Calculated results with some random noise added

Task: estimate the approximate r2SCAN result for Cr migration by the interstitial mechanism in MgO [Fm-3m] (rock-salt, charge +1, unpaired electrons: 5).
Answer: migration barrier (in all three dimensions) 0.64 eV

Task: estimate the approximate HSE06 result for the interstitial Ni atom [0] in SiGe, ordered as zinc blende (the real alloy is random).
Answer: kinetic barrier to long-range diffusion (in all three dimensions) 0.39 eV

Task: estimate the approximate r2SCAN result for the -3 state of Na on Zn moving with a neighbouring V_Zn in zinc-blende ZnSe (remark: The guest and the vacancy have formal charges of one sign, so they may repel, and be kept together only by the definition; In r2SCAN a form with the empty site further from the guest, or the host further rearranged, lies up to 0.2 eV below the lowest compact form; The r2SCAN search in 128 sites also met a path whose top is at only about 1.0 eV).
Answer: energy barrier for diffusion (excluding formation) (in all three dimensions) 1.55 eV

Q: What does approximate r2SCAN give for bromine migration by the interstitial mechanism in GeO2 [P3121] (α-quartz, charge -1)?
A: The migration barrier (along [0 0 1]) is 0.38 eV.